Zn2Fe2Te2SO (space group C2/m) by ML-r²SCAN → predicted least direct gap slope with log volume 0.90 eV
ReMnGe2 (space group Pmc21) by ML-r²SCAN → reflectance (633 nm) 50.3 %